Neural-network predictions for real and hypothetical materials:

Cu12Ir3Pt (Imm2)
functional: ML-revTPSS
estimated band gap: 0.00 eV